Within ML-r2SCAN, Eu2Pt2Rh (P4/mbm) is found to have a largest sphere-integrated spin magnetisation of 6.70 μ_B.
Nb3CrCu2Pd6 (Pmmn) was studied in ML-r2SCAN, where its largest sphere-integrated spin magnetisation equals 3.11 μ_B.
Within ML-r²SCAN+U, V2SbO6 (P42nm) is found to have a largest sphere-integrated spin magnetisation of 1.45 μ_B.
EuPd (Pm-3m) was studied in ML-r2SCAN, where its largest sphere-integrated spin magnetisation equals 6.75 μ_B.
Within ML-r²SCAN+U, CaCrP4O12 (C2/c) is found to have a largest sphere-integrated spin magnetisation of 3.12 μ_B.
SrBiOsO5 (C2/c) was studied in ML-r2SCAN, where its largest sphere-integrated spin magnetisation equals 1.11 μ_B.
Within ML-r2SCAN, MnAl (Cm) is found to have a largest sphere-integrated spin magnetisation of 3.33 μ_B.
Rb3FeSe3 (P21/c) was studied in ML-r²SCAN+rVV10, where its largest sphere-integrated spin magnetisation equals 3.62 μ_B.
Co3RhZn4 (Pmmm) was studied in ML-r2SCAN, where its largest sphere-integrated spin magnetisation equals 1.63 μ_B.
Within ML-r2SCAN, RhCo3Zn2 (Cmmm) is found to have a largest sphere-integrated spin magnetisation of 1.97 μ_B.
Within ML-r²SCAN+U, RbNa2Fe3(As2O7)2Cl (C2/c) is found to have a largest sphere-integrated spin magnetisation of 3.44 μ_B.
Dy6Co16Ga7 (Fm-3m) was studied in ML-r2SCAN (remark: 4f moments left out), where its largest sphere-integrated spin magnetisation equals 1.82 μ_B.